## Sr (I4/mmm), dilute Te solute
ML-r2SCAN meta-GGA results
solution energy referenced to the solute's elemental chemical potential: -2.67 eV